Surrogate-model predictions

cubic Sc2O3 (Ia-3, no. 206), V_O-C_O pair
functional: ML-estimated HSE06 hybrid DFT
remark: shallow levels aren't counted
transition level above valence band (+2/+1): 2.75 eV

ZnGaInO4 (P2/m, no. 10), O_i-Zn_Ga pair, modeled as an ordered alloy
functional: ML-HSE06 hybrid DFT
remark: shallow levels aren't counted
transition level above valence band (+1/0): 0.35 eV

bixbyite In2O3 (Ia-3, no. 206), Sb_In-S_O pair
functional: estimated HSE06 hybrid DFT
remark: shallow levels aren't counted
transition level above valence band (+4/+2): 0.88 eV

theta-Al2O3 (C2/m), Ag on Al's site next to interstitial C
functional: estimated HSE06 hybrid DFT
remark: shallow levels aren't counted
transition level above valence band (+2/+1): 0.77 eV